Surrogate-model predictions for real and hypothetical materials.

amorphous Te77Si8Li9Zr6 oxide
functional: ML-r2SCAN+rVV10
remark: a learned potential made the glass
modulus of elasticity in tension: 48.4 GPa